# ML estimates for real and hypothetical materials

Task: estimate the ML-r2SCAN+rVV10 and r2SCAN result for Ag2MgGeTe2S2 (C2, no. 5).
Answer: single-crystal elastic constant C11 69 GPa

Task: estimate the ML-r2SCAN+U result for AgZn(PO4)2 (P-1).
Answer: single-crystal elastic constant C11 88 GPa

Q: What does ML-r²SCAN give for Mg24HgZn7O32 (Pm-3m, no. 221)?
A: The single-crystal elastic constant C11 is 267 GPa.

Task: estimate the ML-r²SCAN result for Ca7In9Bi3Pd4Pt8 (Amm2, no. 38).
Answer: single-crystal elastic constant C11 129 GPa